Estimated by a model fitted to DFT

Calculations on hexagonal TiSe(10-10) on top of CdSb-type ZnAs(100) with ML-predicted r²SCAN+rVV10 (remark: this method failed a lab check: work of separation) yield an ideal work of separation of 0.8 J/m2.